Surrogate-model predictions.

Calculations on amorphous Si79Ba21 oxynitride with 48% N with ML-DFT (r2SCAN) (remark: a learned potential made the glass) yield a low-frequency dielectric constant of 9.